Output of a DFT surrogate for real and hypothetical materials (not first-principles results):

[ML-r2SCAN] BiAlWO6 (space group P3), at 300 K: heat-capacity-weighted anharmonic phonon linewidth as a percentage of frequency = 3.23
[ML-r2SCAN] triclinic CuGeF₆ (space group P1̄, triclinic), T = 300 K: heat-capacity-weighted anharmonic phonon linewidth as a percentage of frequency = 2.90
[ML-r2SCAN] Gd2MgO4 (space group P-3m1), at 300 K: heat-capacity-weighted anharmonic phonon linewidth as a percentage of frequency = 4.31
[ML-r²SCAN+rVV10] orthorhombic Rb₂LuCl₅ (space group Pnma, orthorhombic), T = 300 K: heat-capacity-weighted anharmonic phonon linewidth as a percentage of frequency = 5.53
[ML-r2SCAN] monoclinic Zn₂GaAsO₆ (space group C2/c, monoclinic), T = 300 K: heat-capacity-weighted anharmonic phonon linewidth as a percentage of frequency = 1.82
[ML-r2SCAN] tetragonal Sr₃CaF₈ (space group I4/mmm, tetragonal), T = 300 K: heat-capacity-weighted anharmonic phonon linewidth as a percentage of frequency = 2.80
[ML-r2SCAN] tetragonal Cs₂K₂SeO₅ (space group P4₂/mnm, tetragonal), T = 300 K: heat-capacity-weighted anharmonic phonon linewidth as a percentage of frequency = 5.79
[ML-r²SCAN+rVV10] monoclinic Ag₂Ga₂Te₃Se (space group C2, monoclinic), T = 300 K: heat-capacity-weighted anharmonic phonon linewidth as a percentage of frequency = 4.40
[ML-r2SCAN] orthorhombic AgGaTeS (space group I2₁2₁2₁, orthorhombic), T = 300 K: heat-capacity-weighted anharmonic phonon linewidth as a percentage of frequency = 5.68
[ML-r2SCAN] tetragonal Ba₆Fe₄Rh₂O₁₅ (space group I4₁/amd, tetragonal), T = 300 K: heat-capacity-weighted anharmonic phonon linewidth as a percentage of frequency = 2.70
[ML-r2SCAN] ZnCdGaAgTe2S2 (space group I212121), at 300 K: heat-capacity-weighted anharmonic phonon linewidth as a percentage of frequency = 3.55
[ML-r2SCAN] triclinic Ce₂Hf₇Zr₇O₃₂ (space group P1, triclinic), T = 300 K: heat-capacity-weighted anharmonic phonon linewidth as a percentage of frequency = 2.73
[ML-r2SCAN] monoclinic C₉H₉F₃N₂O₃S (space group P2₁, monoclinic), T = 300 K: heat-capacity-weighted anharmonic phonon linewidth as a percentage of frequency = 5.37
[ML-r²SCAN+U] hexagonal KNiInF₆ (space group P6₃, hexagonal), T = 300 K: heat-capacity-weighted anharmonic phonon linewidth as a percentage of frequency = 4.42
[ML-r2SCAN] CuGa5S8 (space group F-43m), at 300 K: heat-capacity-weighted anharmonic phonon linewidth as a percentage of frequency = 3.01
[ML-r²SCAN+rVV10] cubic Rb₃Na₉Bi₄ (space group Pm3̄m, cubic), T = 300 K: heat-capacity-weighted anharmonic phonon linewidth as a percentage of frequency = 6.39
[ML-r2SCAN] tetragonal Sr₂SnF₆ (space group P4₂/mnm, tetragonal), T = 300 K: heat-capacity-weighted anharmonic phonon linewidth as a percentage of frequency = 7.56
[ML-r²SCAN+U] Li2NiMo2O8 (space group P-1), at 300 K: heat-capacity-weighted anharmonic phonon linewidth as a percentage of frequency = 2.50
[ML-r²SCAN+U] monoclinic NMnWO₆ (space group Cc, monoclinic), T = 300 K: heat-capacity-weighted anharmonic phonon linewidth as a percentage of frequency = 3.62
[ML-r²SCAN+U+rVV10] rhombohedral Rb₃NaHgCl₆ (space group R3̄c, rhombohedral), T = 300 K: heat-capacity-weighted anharmonic phonon linewidth as a percentage of frequency = 6.28
[ML-r2SCAN] monoclinic NaLaSiS₄ (space group P2₁, monoclinic), T = 300 K: heat-capacity-weighted anharmonic phonon linewidth as a percentage of frequency = 5.54
[ML-r²SCAN+rVV10] rhombohedral Ba₃NpUS₆ (space group R3̄c, rhombohedral), T = 300 K: heat-capacity-weighted anharmonic phonon linewidth as a percentage of frequency = 1.75
[ML-r²SCAN+U] monoclinic Au(CaF₄)₂ (space group C2/c, monoclinic), T = 300 K: heat-capacity-weighted anharmonic phonon linewidth as a percentage of frequency = 3.97
[ML-r2SCAN] monoclinic Mg₂MnCd₄Te₈ (space group P2, monoclinic), T = 300 K: heat-capacity-weighted anharmonic phonon linewidth as a percentage of frequency = 2.02
[ML-r2SCAN] hexagonal Ba₂InSnSbO₅ (space group P6₃mc, hexagonal), T = 300 K: heat-capacity-weighted anharmonic phonon linewidth as a percentage of frequency = 3.72
[ML-r2SCAN] hexagonal CeNbS₂ (space group P6₃/mmc, hexagonal), T = 300 K: heat-capacity-weighted anharmonic phonon linewidth as a percentage of frequency = 0.65
[ML-r²SCAN+rVV10] Cs4KNaAlGaAs4 (space group P1), at 300 K: heat-capacity-weighted anharmonic phonon linewidth as a percentage of frequency = 3.39
[ML-r2SCAN] orthorhombic Rb₃AuSn₄ (space group Pmmn, orthorhombic), T = 300 K: heat-capacity-weighted anharmonic phonon linewidth as a percentage of frequency = 5.35
[ML-r2SCAN] trigonal EuAmV₂O₈ (space group P3̄1c, trigonal), T = 300 K: heat-capacity-weighted anharmonic phonon linewidth as a percentage of frequency = 2.68
[ML-r²SCAN+rVV10] monoclinic Rb₄AcPrBr₁₀ (space group Cm, monoclinic), T = 300 K: heat-capacity-weighted anharmonic phonon linewidth as a percentage of frequency = 6.38
[ML-r2SCAN] monoclinic Ag₃Sc(BO₃)₂ (space group P2₁/c, monoclinic), T = 300 K: heat-capacity-weighted anharmonic phonon linewidth as a percentage of frequency = 5.43
[ML-r2SCAN] Ba12BiV7O32 (space group Cm), at 300 K: heat-capacity-weighted anharmonic phonon linewidth as a percentage of frequency = 6.42